Surrogate-model predictions

[ML-estimated HSE06] monoclinic ZrO2 (space group P21/c, No. 14), indium–tungsten defect pair (In_Zr–W_Zr) (remark: shallow levels aren't counted): transition level above valence band (+1/0) = 3.17 eV
[ML-predicted HSE06] h-BN (space group P63/mmc, No. 194), carbon–chromium defect pair (C_B–Cr_i): binding energy (positive if they attract) (Fermi level at the conduction band's bottom) = 1.86 eV